Approximate values from a learned model for materials that may not exist (not calculations)

- yttrium nickelate (No. 57): ML-r²SCAN highest LO phonon frequency at Γ 681 cm⁻¹
- Ca2ScWO6 (No. 14): ML-r2SCAN+U highest LO phonon frequency at Γ 782 cm⁻¹
- K5La2MgBi5 (No. 8): ML-r2SCAN+rVV10 highest LO phonon frequency at Γ 220 cm⁻¹
- LiSm2YTe5 (No. 71): ML-r²SCAN highest LO phonon frequency at Γ 333 cm⁻¹
- Ag5AuO4 (No. 12): ML-r²SCAN highest LO phonon frequency at Γ 590 cm⁻¹
- InBiSe3 (C2/m): ML-r2SCAN+rVV10 highest LO phonon frequency at Γ 218 cm⁻¹
- AsH4Co(HSiO2)Cl2 (No. 15): ML-r2SCAN+U+rVV10 highest LO phonon frequency at Γ 3341 cm⁻¹
- LaAsO4 (P21/c): ML-r2SCAN+U highest LO phonon frequency at Γ 912 cm⁻¹
- GdSc15O24 (No. 1): ML-r²SCAN highest LO phonon frequency at Γ 710 cm⁻¹
- Sr4PtO6 (No. 167): ML-r²SCAN highest LO phonon frequency at Γ 577 cm⁻¹
- Al2Hf2O7 (No. 62): ML-r2SCAN+U highest LO phonon frequency at Γ 902 cm⁻¹
- Ge2SiS6 (No. 74): ML-r2SCAN+rVV10 highest LO phonon frequency at Γ 557 cm⁻¹
- PdBF5 (No. 2): ML-r²SCAN highest LO phonon frequency at Γ 1175 cm⁻¹
- ScAsO2S (Pnma): ML-r²SCAN highest LO phonon frequency at Γ 741 cm⁻¹
- HfTi2N4 (R-3m): ML-r²SCAN highest LO phonon frequency at Γ 797 cm⁻¹
- Ac3CoO6 (No. 36): ML-r2SCAN+U highest LO phonon frequency at Γ 610 cm⁻¹
- Ba2ScGaS5 (No. 36): ML-r2SCAN+rVV10 highest LO phonon frequency at Γ 402 cm⁻¹
- SrZnNi(PO4)2 (No. 2): ML-r2SCAN+U highest LO phonon frequency at Γ 1173 cm⁻¹
- TiSnF6 (No. 148): ML-r²SCAN highest LO phonon frequency at Γ 663 cm⁻¹
- TlCrSiF6 (No. 156): ML-r²SCAN highest LO phonon frequency at Γ 791 cm⁻¹
- potassium hexafluorobromate(V) (No. 148): ML-r²SCAN highest LO phonon frequency at Γ 597 cm⁻¹
- C7H11NO8Sr (No. 2): ML-r²SCAN highest LO phonon frequency at Γ 3614 cm⁻¹
- Mn2CoO4 (No. 149): ML-r2SCAN+U highest LO phonon frequency at Γ 635 cm⁻¹
- Ba2BiFeS5 (No. 62): ML-r2SCAN+rVV10 highest LO phonon frequency at Γ 391 cm⁻¹
- Na2Li2ZnNiS4 (No. 148): ML-r²SCAN highest LO phonon frequency at Γ 433 cm⁻¹
- Sm3ScN4 (No. 13): ML-r²SCAN highest LO phonon frequency at Γ 573 cm⁻¹
- Ba3Hf4Pt2F30 (No. 15): ML-r2SCAN+rVV10 highest LO phonon frequency at Γ 676 cm⁻¹
- MgZrIrIn (No. 216): ML-r²SCAN highest LO phonon frequency at Γ 298 cm⁻¹
- BaSn5Pd3F28 (No. 148): ML-r²SCAN highest LO phonon frequency at Γ 640 cm⁻¹
- MnAuF5 (No. 2): ML-r²SCAN highest LO phonon frequency at Γ 629 cm⁻¹
- K3Co2F7 (C2): ML-r2SCAN+U highest LO phonon frequency at Γ 497 cm⁻¹
- La3VO6 (No. 148): ML-r2SCAN+U highest LO phonon frequency at Γ 603 cm⁻¹